Surrogate-model predictions

Task: estimate the ML-r2SCAN+rVV10 result for Nb(110) on HfC(001) (rock salt structure) (remark: this method has passed no lab check, and failed one on pairs that react).
Answer: separation work 3.3 J m-2

Task: estimate the ML-r2SCAN+rVV10 result for Ru5Si3(100) deposited on Hf(0001).
Answer: ideal work of separation (W_sep) 5.19 J m-2

Task: estimate the ML-r2SCAN+rVV10 result for LaRh(010) deposited on TiS2(0001) (remark: this method failed a lab check: work of separation).
Answer: ideal work of separation (W_sep) 1.88 J m-2

Q: What does ML-r2SCAN+rVV10 give for AgCl(100) deposited on PbF4(001)?
A: The ideal work of separation (W_sep) is 0.59 J m-2.